Within ML-r2SCAN+rVV10, RuWO$_6$ (No. 148) is found to have a predicted band gap of 0.00 eV.